Fe10S11F9 [P1]; ML-r2SCAN+U shifted to the HSE06 gap; direct absorption onset at α = 10 μm⁻¹ 1.67 eV